Estimates for ideal, clean interfaces

With estimated r2SCAN+rVV10, we obtain for Ta3B2(100) (P4/mbm)/magnesium metavanadate (001) (C2/m) (remark: this method failed a lab check: work of separation) a work per unit area to separate the interface into two free surfaces of 2.24 J/m2.
With estimated r2SCAN+rVV10, we obtain for P21/m Ta2Se3(10-1) on I4/mmm VNi3(001) a work per unit area to separate the interface into two free surfaces of 1.95 J/m2.
Calculations on P4/mmm SrNb4O6(001) on P63/mmc PtSn(10-10) with estimated r2SCAN+rVV10 yield a work per unit area to separate the interface into two free surfaces of 1.39 J/m2.
Calculations on cadmium(0001)/molybdenum trioxide (100) with estimated r2SCAN+rVV10 (remark: this method failed a lab check: a work of adhesion's change between two substrates) yield a reversible work per unit area to separate the interface into two free surfaces of 0.61 J/m2.
Calculations on P-31m Ta2N(10-10) on R-3c GaF3(01-12) with estimated r2SCAN+rVV10 (remark: this method failed a lab check: work of separation) yield a work per unit area to separate the interface into two free surfaces of 2.16 J/m2.
Calculations on ruthenium(0001)/zinc fluoride (110) with estimated r2SCAN+rVV10 (remark: this method failed a lab check: a work of adhesion's change between two substrates) yield a reversible work per unit area to separate the interface into two free surfaces of 0.93 J/m2.
With estimated r2SCAN+rVV10, we obtain for LaMg3(111) (Fm-3m)/scandium monosilicide (111) (Cmcm) a work per unit area to separate the interface into two free surfaces of 1.8 J/m2.
Calculations on lead(001)/Ta-terminated Ta2AlC(0001) with estimated r2SCAN+rVV10 (remark: this method has passed no lab check, and failed one on pairs that react) yield a reversible work per unit area to separate the interface into two free surfaces of 2.55 J/m2.
Calculations on Fm-3m ZrC(100) on Cmcm NiB(010) with estimated r2SCAN+rVV10 yield a work per unit area to separate the interface into two free surfaces of 2.5 J/m2.
With estimated r2SCAN+rVV10, we obtain for Fm-3m TaC(100) on P42/mnm TaO2(100) a work per unit area to separate the interface into two free surfaces of 0.91 J/m2.
With estimated r2SCAN+rVV10, we obtain for Pm-3m TmMg(110) on C2/c Cu6Sn5(001) a work per unit area to separate the interface into two free surfaces of 2.66 J/m2.
With estimated r2SCAN+rVV10, we obtain for yttrium monosilicide (010) (Cmcm)/yttrium sesquicarbide (110) (I-43d) a work per unit area to separate the interface into two free surfaces of 1.93 J/m2.
With estimated r2SCAN+rVV10, we obtain for sodium arsenide (10-10) (P6_3/mmc)/gallium oxide (0001) (R-3c) a work per unit area to separate the interface into two free surfaces of 2 J/m2.
Calculations on boron nitride (0001) (P6_3/mmc)/calcium magnesium nitride (0001) (P-3m1) with estimated r2SCAN+rVV10 yield a work per unit area to separate the interface into two free surfaces of 0.37 J/m2.
Calculations on I4/mmm TiH2(112) on P6/mmm La10Si8O3(10-10) with estimated r2SCAN+rVV10 yield a work per unit area to separate the interface into two free surfaces of 1.96 J/m2.
Calculations on YZn(110) (Pm-3m)/V3B2(100) (P4/mbm) with estimated r2SCAN+rVV10 yield a work per unit area to separate the interface into two free surfaces of 3.37 J/m2.
With estimated r2SCAN+rVV10, we obtain for cobalt digermanide (111) (Cmce)/strontium oxide (100) (Fm-3m) (remark: this method failed a lab check: work of separation) a work per unit area to separate the interface into two free surfaces of 0.86 J/m2.
With estimated r2SCAN+rVV10, we obtain for I4/mmm In(001) on P63/mmc BaNiO3(11-20) (remark: this method failed a lab check: work of separation) a work per unit area to separate the interface into two free surfaces of 1.42 J/m2.
Calculations on silver selenate (001) (Fddd)/titanium dioxide (101) (I4_1/amd) with estimated r2SCAN+rVV10 yield a work per unit area to separate the interface into two free surfaces of 0.87 J/m2.
With estimated r2SCAN+rVV10, we obtain for ZrPtGe(100) (Pnma)/lithium(100) (Im-3m) a work per unit area to separate the interface into two free surfaces of 2.46 J/m2.
Calculations on magnesium(0001)/osmium dioxide (101) with estimated r2SCAN+rVV10 (remark: this method has passed no lab check, and failed one on pairs that react) yield a reversible work per unit area to separate the interface into two free surfaces of 2.83 J/m2.
Calculations on P4/nmm LaCuOSe(100) on P4mm BaTiO3(210) with estimated r2SCAN+rVV10 yield a work per unit area to separate the interface into two free surfaces of 1.7 J/m2.
Calculations on rhodium monotelluride (10-10) (P6_3/mmc)/strontium metaniobate (010) (P2_1/c) with estimated r2SCAN+rVV10 (remark: this method failed a lab check: work of separation) yield a work per unit area to separate the interface into two free surfaces of 0.38 J/m2.
With estimated r2SCAN+rVV10, we obtain for Pd7Se4(010) (P2_12_12)/titanium trialuminide (112) (I4/mmm) a work per unit area to separate the interface into two free surfaces of 2.98 J/m2.
Calculations on antimony(0001)/calcium oxide (110) with estimated r2SCAN+rVV10 (remark: this method failed a lab check: a work of adhesion's change between two substrates) yield a reversible work per unit area to separate the interface into two free surfaces of 0.65 J/m2.
With estimated r2SCAN+rVV10, we obtain for hafnium(0001) (P6_3/mmc)/PdCoO2(01-12) (R-3m) a work per unit area to separate the interface into two free surfaces of 4.51 J/m2.
With estimated r2SCAN+rVV10, we obtain for niobium carbide (100) (Fm-3m)/PrMg2(100) (Fd-3m) a work per unit area to separate the interface into two free surfaces of 2.18 J/m2.
Calculations on P63/mmc Li3P(10-10) on P-3m1 SnSe2(0001) with estimated r2SCAN+rVV10 yield a work per unit area to separate the interface into two free surfaces of 0.38 J/m2.
With estimated r2SCAN+rVV10, we obtain for F-43m CdS(100) on I4/m Ba2CaWO6(110) a work per unit area to separate the interface into two free surfaces of 1.17 J/m2.
Calculations on lanthanum oxysulfide (0001) (P-3m1)/zinc selenide (111)A (F-43m) with estimated r2SCAN+rVV10 yield a work per unit area to separate the interface into two free surfaces of 0.88 J/m2.
With estimated r2SCAN+rVV10, we obtain for P213 PtAl(110) on P21/m TiS3(001) (remark: this method failed a lab check: work of separation) a work per unit area to separate the interface into two free surfaces of 1.1 J/m2.
With estimated r2SCAN+rVV10, we obtain for PtSn2(111) (Fm-3m)/boron phosphide (110) (F-43m) (remark: this method failed a lab check: work of separation) a work per unit area to separate the interface into two free surfaces of 1.12 J/m2.